lithium selenide Li4Se (Pmn2_1) by ML-r2SCAN+rVV10 → atomization energy per atom 2.6 eV per atom